| crystal | symmetry | method | real permittivity ε′ at 633 nm |
|---|---|---|---|
| PdNi3Ca2P4 | P-4m2 | ML-DFT (r2SCAN) | -6.0 |
| VTa11 | Cmmm | ML-DFT (r2SCAN) | -4.3 |
| Al4Ag4Ca | I4/m | ML-DFT (r2SCAN) | -2.0 |
| Ba3Ca3In2Sn | P1 | ML-DFT (r2SCAN) | -0.8 |
| YNb4Si | P4/mcc | ML-DFT (r2SCAN) | -1.1 |
| CaRu2Sc3 | Cmcm | ML-DFT (r2SCAN) | -0.4 |
| CrCu3S4 | P-43m | ML-DFT (r2SCAN) | 8.1 |
| Ta3CSi | Cmcm | ML-DFT (r2SCAN) | 1.0 |